Rough figures, taken from calculations and perturbed at random

## monoclinic hafnium(IV) oxide (P2_1/c, No. 14), Sr_Hf-Ta_Hf pair
approximate hybrid DFT (HSE06) results
binding energy E_b for (Sr_Hf-Ta_Hf) (q = -2) from Sr_Hf (q = -2) + Ta_Hf (q = 0) (energy released on pairing): -0.01 eV

## monoclinic gallium sesquioxide, Ca_Ga-Fe_Ga pair
approximate hybrid DFT (HSE06) results
binding energy E_b for neutral pair from neutral constituents (energy released on pairing): 0.67 eV

## ZnO (zinc monoxide), Li_Zn-Sn_Zn pair
approximate hybrid DFT (HSE06) results
remark: a level of Li_Zn(0) may be missing; Li_Zn probably holds its hole too weakly here
binding energy E_b for neutral pair from neutral constituents (energy released on pairing): 2.82 eV

## InGaZnO4 (indium gallium zinc oxide) (P2/m, No. 10), Sn_In-W_In pair, ordered alloy
approximate hybrid DFT (HSE06) results
binding energy E_b for neutral pair from neutral constituents (energy released on pairing): -0.57 eV

## alpha-aluminum(III) oxide (R-3c, No. 167), Ca_Al-Y_Al pair
approximate hybrid DFT (HSE06) results
binding energy E_b for neutral pair from neutral constituents (energy released on pairing): 0.26 eV

## wurtzite GaN (P63mc), As on N's site next to P on N's site
approximate hybrid DFT (HSE06) results
binding energy E_b for (As_N-P_N) (q = 0) from As_N (q = 0) + P_N (q = 0) (energy released on pairing): -0.17 eV

## zinc-blende InP (F-43m), S on P's site next to S on P's site
approximate hybrid DFT (HSE06) results
binding energy E_b for (S_P-S_P) (q = +2) from S_P (q = +1) + S_P (q = +1) (energy released on pairing): -0.42 eV

## Ge (germanium), N_Ge-Sn_Ge pair
approximate hybrid DFT (HSE06) results
binding energy E_b for (N_Ge-Sn_Ge) (q = +1) from N_Ge (q = +1) + Sn_Ge (q = 0) (energy released on pairing): 0.38 eV